Approximate values from a learned model.

compound & symmetry & case & functional & remark & result \\
\hline
NaYMo2O8 & I-4 & - & ML-r2SCAN & - & shear modulus 40 GPa \\
melt-quenched amorphous Se0.43Sb0.35In0.22 & - & - & ML-r2SCAN & a learned potential made the glass & static dielectric constant 34 \\
YMgFe2CuSn7 & R3m, no. 160 & - & ML-r2SCAN+rVV10 & - & shear modulus 30 GPa \\
monolayer SnS2 on TaN(100) & - & - & ML-r2SCAN+rVV10 with HSE06 band edges & this method failed a lab check & electron barrier 0.3 eV \\
Li2CoGeS4 & Pc, no. 7 & (101) surface plane & ML-r2SCAN & - & ionization energy 5.6 eV \\
Ge5S6 & C2/m, no. 12 & T = 300 K & ML-r2SCAN & - & isotopically pure lattice thermal conductivity 1.7 W/(m K) \\
ScTiGa6Rh & R-3m, no. 166 & (01-18) surface plane & an ML model of the study of adsorption in HSE06+D4 (starting from r2SCAN's structures) & - & adsorption energy of CO by HSE06+D4 -1.7 eV \\
orthorhombic SrHfO3(010) covered by tetragonal Hf3Te2(001) & - & - & ML-r2SCAN+rVV10 with HSE06 band edges & this method failed a lab check & electron barrier 3.5 eV \\
Al2VO3(PO4) & Cm, no. 8 & - & ML-r2SCAN+U and HSE06 & - & electronic permittivity 3.1 \\
lead metastannate & Imma, no. 74 & - & ML-r2SCAN & - & electron effective mass 0.4 electron masses \\
NbMoInB2 & Immm, no. 71 & - & ML-r2SCAN & - & shear modulus 92 GPa \\
a-Ga0.79P0.11In0.1 & - & - & ML-r2SCAN with HSE06's shift & a learned potential made the glass; this method failed a lab check & estimated Tauc gap 1.0 eV \\
TiVSnCr & P-3m1 & - & an ML model of the bands' velocities (r2SCAN, with PBEsol's spin-orbit correction) & - & plasma energy in r2SCAN 2.1 eV \\
bilayer of MnSO3(H2O) & - & - & ML-r2SCAN+rVV10 & this method failed a lab check & work of separation 0.40 J/m² \\
Ga5Al(BO3)6 & Pm & (10-1) surface, from the bulk band edges & ML-HSE06 & - & ionization energy 9.3 eV \\
hexagonal CaAgAs(10-10) on hexagonal WSe2(0001) & - & - & ML-r2SCAN+rVV10 with HSE06 band edges & - & valence offset (film less substrate) 1.4 eV \\